Estimated by a model fitted to DFT

1. orthorhombic Si2N2O, Fe on Si's site next to N on O's site: estimated HSE06 (remark: shallow levels aren't counted) ε(-2/-3) measured down from the conduction band edge 1.37 eV
2. diamond-cubic Ge [Fd-3m], Te on Ge's site next to interstitial Co: surrogate HSE06 (remark: shallow levels aren't counted) +2/+1 thermodynamic level below the CBM 0.26 eV
3. β-Si3N4, indium on the silicon site paired with scandium in place of one silicon atom: estimated HSE06 (remark: shallow levels aren't counted) charge transition level (0/-1) below the conduction band minimum 5.14 eV
4. β-Ga2O3, nearest-neighbour configuration of Te occupying one O site and one Fe atom in place of a host Ga atom: ML-predicted HSE06 (remark: shallow levels aren't counted) depth of the +1/0 level below the CBM 2.42 eV
5. cubic diamond (C), interstitial Co next to interstitial K: ML-HSE06 (remark: shallow levels aren't counted) depth of the +2/+1 level below the CBM 2.68 eV
6. hexagonal La2O3, nearest-neighbour pair of Na occupying one La site and one Zr atom in place of a host La atom: ML-estimated HSE06 (remark: shallow levels aren't counted) transition level below conduction band (+1/-1) 4.18 eV
7. monoclinic ZrO2 [P21/c], Ba substituting for Zr and Lu on the Zr sublattice on neighbouring sites: estimated HSE06 (remark: shallow levels aren't counted) -1/-3 transition level relative to the CBM (downward) 3.32 eV
8. alpha-quartz SiO2 [P3221], B on Si's site next to Ca on Si's site: estimated HSE06 (remark: shallow levels aren't counted) -1/-2 level below the conduction band minimum 4.25 eV
9. cubic BN, W on B's site next to a vacancy of N: estimated HSE06 (remark: shallow levels aren't counted) -1/-2 transition level relative to the CBM (downward) 0.54 eV
10. monoclinic HfO2, Si at an O site beside a Se_O substitution: ML-HSE06 (remark: shallow levels aren't counted) CBM-referenced depth of ε(+4/+2) 3.19 eV
11. anatase (TiO2), single Ga atom replacing Ti next to Si on the O sublattice: estimated HSE06 (remark: shallow levels aren't counted) +5/+3 transition level relative to the CBM (downward) 1.3 eV
12. HfZrO4 [Pc], nearest-neighbour configuration of Y substituting for Hf and Na at an interstitial site, an ordered alloy: ML-estimated HSE06 (remark: shallow levels aren't counted) +1/0 thermodynamic level below the CBM 5.1 eV
13. wurtzite GaN, complex of a sulfur atom occupying a nitrogen site and interstitial iron: ML-predicted HSE06 (remark: shallow levels aren't counted) energy of the +3/+2 transition below the conduction band bottom 2.88 eV
14. wurtzite ZnO, single Hf atom replacing Zn immediately neighbouring a single Ag atom replacing Zn: ML-HSE06 (remark: shallow levels aren't counted) depth of the +2/+1 level below the CBM 2.2 eV
15. alpha-Al2O3 [R-3c], nearest-neighbor pair of an extra, interstitial N atom and substitutional F on the O sublattice: ML-HSE06 (remark: shallow levels aren't counted) charge transition level (+2/+1) below the conduction band minimum 5.82 eV
16. ZB GaAs, 1NN complex of a single Ge atom replacing Ga with a single N interstitial: ML-HSE06 (remark: shallow levels aren't counted) transition level below conduction band (+1/0) 1.14 eV